Surrogate-model predictions for real and hypothetical materials.

ML-DFT-r2SCAN run on Cs3MgCd2F9 (P-3m1) finished: hole mass (along c) = 3.8 m_e